orthorhombic sodium tin oxide (Na$_2$SnO$_2$) (space group P2$_1$2$_1$2$_1$, #19) | ML-DFT-r2SCAN | Debye temperature of the mean phonon frequency 478 K